Within ML-r²SCAN+rVV10, the NiAl(110)/N-terminated Ti<sub>3</sub>AlN(001) (antiperovskite structure) interface (remark: this method failed a lab check) is found to have a contact angle of 67 degrees.